Throughout this document, values are a machine-learned model's estimates of what the named functional would produce, not calculations or measurements. Some random noise has been added.

ML-HSE06 predicts the binding energy (neutral pair relative to its separate neutral parts, positive if bound) for Zn at an interstitial site adjacent to Zn occupying one Si site in ZrSiO4 to be 6.43 eV.
For the binding energy of Pd occupying one Si site and As substituting for Ge in adjacent positions in the SiGe, ordered as zinc blende (the real alloy is random) lattice (remark: all defects neutral), ML-HSE06 yields 1.9 eV.
For reference, the ML-r2SCAN work of separation (relaxed, with the impurity staying on whichever surface gives the lower energy) for the Ta(110)/YTaO4(010) (M′-fergusonite structure) stack with F at 3/4 monolayer coverage between the layers (remark: not checked against measurements) is 0.6 J/m².
What does ML-HSE06 give for the total association energy (energy released when the vacancy and all dopants come together, all species neutral) of a monovacancy with two C and two Bi substituted in its first shell in Si (Fd-3m)? 4.8 eV.
Result for the Pt(001)/Re-ended rhenium diboride-type ReB2(0001) interface with B at a coverage of 1.09 ML (remark: not checked against measurements), ML-r2SCAN level, relaxed separation energy per unit area: 4.10 J/m².
Within ML-HSE06, the stepwise interstitial binding energy for Mo at an interstitial site bound to a monovacancy with one Zn substituted in its first shell in Ge (Fd-3m) (remark: all defects neutral) comes to about 2.5 eV.
The ML-HSE06 data give the defect-pair binding energy for the B interstitial next to a single C atom replacing O in Si2N2O (remark: all defects neutral) as 5.7 eV.
With the ML-HSE06 functional, the attachment energy (one extra neutral interstitial joining a neutral cluster, positive if bound) for the vacancy-dopant cluster AlV in Ge after capturing interstitial Co works out to 2.97 eV.
What does ML-r2SCAN give for the dopant segregation energy of a single Ru interstitial at the interface between NbIr and SiGe(001) (remark: an idealized interface)? -2.3 eV.
Estimated segregation energy per atom (most stable interface position minus a position inside the semiconductor) for an interface between Os and Ge(110) containing one Bi atom in place of a host Ge atom (remark: an idealized interface) (ML-r2SCAN): -1.12 eV.
Here the work of separation after relaxation for Ir(001) bonded to Y2O3(110) (bixbyite structure) with an amount of H equivalent to 2/3 ML in between (remark: not checked against measurements) is given by ML-r2SCAN as 1.0 J/m².
The work of separation (relaxed separated slabs minus the joined interface, per unit area, with the impurity on its preferred side) for an overlayer of Ni(111) on Hf-ended SrHfO3(101) (orthorhombic perovskite structure) with Cl at an areal density of 13.6 nm^-2 at the buried interface (remark: not checked against measurements), according to ML-r2SCAN, is about 0.6 J/m².
The total binding energy (energy released on assembling the neutral cluster from isolated neutral defects) for the BiZn3V cluster in germanium, according to ML-HSE06, is 5.2 eV.
Note on the nearest-neighbour configuration of S occupying one N site and interstitial Ta in GaN (P63mc): binding energy (neutral pair relative to its separate neutral parts, positive if bound) with ML-HSE06 is about 0.4 eV.
